A fitted model's guesses for possibly hypothetical materials (not calculations)

Crystal & Space group & System & Method & Remark & Result \\
\hline
monolayer WSi2N4 on NbS2 & - & - & ML-r²SCAN+rVV10 with HSE06 band edges & this method failed a lab check & n-SBH 2.39 eV \\
Ga₂O₂(SeO₃) & P1, no. 1 & V_Ga[0] defect, Ga-rich & ML-r2SCAN & - & formation enthalpy 7.95 eV \\
Mg₂Sr₆Te₃Se₅ & P1, no. 1 & - & ML-HSE06 with spin-orbit coupling where it matters, averaged at 300 K, over all directions & - & direction-averaged hole mass from HSE06 0.90 m_0 \\
Ru(0001) on GaPO4(01−12) (berlinite structure) & - & - & ML-r²SCAN+rVV10 with HSE06 band edges & - & n-SBH 2.62 eV \\
monolayer GeSe on CuZn(110) & - & - & ML-r²SCAN+rVV10 with HSE06 band edges & this method failed a lab check & n-SBH 0.97 eV \\
Na4ZrMo4O16 & P-3m1 & N on O's site & ML-HSE06 & further charges may be stable & E(-1/0) - E_VBM 2.20 eV \\
AgNbO3/Ba0.5Ca0.5Hf0.75Ge0.25O3 on LaInO3(001) & - & - & an ML model of a dielectric-dependent hybrid+SOC & this method failed a lab check & valence band discontinuity ΔE_v (positive if higher in the first layer) 1.07 eV \\
In₀.₇₅Al₀.₁₈₇₅Ga₀.₀₆₂₅As/AlP₁₋ₓSbₓ (x = 0.8125) interface (substrate: In₀.₈₇₅Al₀.₁₂₅As(001)) & - & - & ML-HSE06+SOC & this method failed a lab check & valence band discontinuity ΔE_v (positive if higher in the first layer) -0.20 eV \\
GaSb (100) [F-43m]/BiOI (001) [P4/nmm] heterointerface & - & - & ML-r²SCAN+rVV10 with HSE06 band edges & - & valence band discontinuity ΔE_v (positive if higher in the film) 2.60 eV \\
Ba₃FeMoO₇ & I4mm, no. 107 & - & ML-r²SCAN+U & - & effective mass of electrons 1.34 m_0 \\
melt-quenched amorphous lanthanum silicon strontium oxide (La₀.₄₁Si₀.₃₆Sr₀.₂₃O₁.₅₆₅) & - & - & an ML model of a learned potential & - & mass density (ρ) 4.70 g/cm^3 \\
Im-3m Ta(110) on F-43m AlSb(111)B, fit 3 & - & - & ML-r²SCAN+rVV10 with HSE06 band edges & this method failed a lab check & n-SBH 1.07 eV \\
melt-quenched amorphous calcium silicon hafnium oxide (Ca₀.₅₅Si₀.₃₁Hf₀.₁₄O₁.₄₅) & - & - & ML-r²SCAN+rVV10 & a learned potential made the glass & mass density (ρ) 3.79 g/cm^3 \\
In₂SrO₄(TeO₃)₂ & P2₁/c, no. 14 & - & ML-r²SCAN+rVV10 & - & effective mass (holes) 5.7 m_0 \\
CaSbF₅(111) surface & Pbcm, no. 57 & from the bulk band edges & ML-HSE06 & - & valence band maximum below the vacuum level 7.77 eV \\
amorphous ZrO₂–crystalline Ta₃Pb interface & - & - & ML-r2SCAN & a learned potential made the glass; this method failed a lab check & gate electrode EWF 3.74 eV \\
K16ZnO2(CN2)7 & C2/m & - & ML-r²SCAN+rVV10 & - & modulus of elasticity in shear 13.3 GPa \\
HfSb2 & Pnnm & - & ML-HSE06 & - & predicted band gap 0.00 eV \\
AlSnAsO₄ & Pbam, no. 55 & - & ML-r2SCAN & - & predicted band gap 2.20 eV \\
YBiO₃ & Pnma, no. 62 & - & ML-r²SCAN+U, with HSE06's ε∞ & - & static dielectric constant ε_0 27.6 \\
Pd (110) [Fm-3m]/Ni₃N (0001) [P6₃22] & - & - & ML-r²SCAN+rVV10 & this method failed a lab check & work of separation per unit area 3.95 J m-2 \\
BaCu₄O₅(601) surface & C2/m, no. 12 & from the bulk band edges & ML-r2SCAN & - & valence band maximum below the vacuum level 4.43 eV \\
RbY₇Te₂₀ & P-1, no. 2 & temperature: 300 & ML-r²SCAN+rVV10 & - & Tr(κ_L)/3 of the isotopically pure material at 300 K (BTE, r2SCAN functional) 0.78 W/(m K) \\
BaMg₂P₂ (10-11) [P-3m1]/Si (100) [Fd-3m] heterointerface, lattice match 3 & - & - & ML-r²SCAN+rVV10 with HSE06 band edges & - & valence band discontinuity ΔE_v (positive if higher in the film) -0.71 eV \\
Sc₃RhAg & P-1, no. 2 & - & ML-r2SCAN & - & K_0 85 GPa \\
Mg₂Rh₃Pt₃ & Pmmm, no. 47 & - & ML-r2SCAN & - & K_0 198 GPa \\
ZrW₇S₁₆ & P-6m2, no. 187 & - & ML-HSE06+D3 & - & predicted band gap 0.40 eV \\
C₁₇H₁₅BrO₃ & P-1, no. 2 & at 300 K & ML-r2SCAN & - & isotopically pure lattice thermal conductivity 1.35 W/(m K) \\
bilayer HgGaSe₃ & - & - & ML-r²SCAN+rVV10 & this method failed a lab check & separation energy per unit area 0.311 J m-2 \\
Sr₂CrSbO₆ & P2₁/c, no. 14 & - & ML-r²SCAN+U and HSE06 & - & ion-clamped dielectric constant 4.10 \\
melt-quenched amorphous silicon aluminum boron oxide (Si₀.₇₃Al₀.₁₅B₀.₁₂O₁.₈₆₅) & - & - & ML-r²SCAN with HSE06's shift & a learned potential made the glass; this method failed a lab check & predicted E_g (Tauc) 7.36 eV \\
Co (0001)/OsO₂ (110) stack & - & - & ML-r²SCAN+rVV10 & this method failed a lab check & interface separation energy 2.64 J m-2 \\